Approximate values from a learned model for known or invented materials (not simulated directly)

monoclinic La2NH2Br in No. 4 | ML-hybrid DFT (HSE06) | estimated minimum direct band gap with spin-orbit coupling: 3.1 eV
orthorhombic Li2Ge4S9 in No. 44 | ML-DFT (r2SCAN) | estimated Eg^dir: 1.9 eV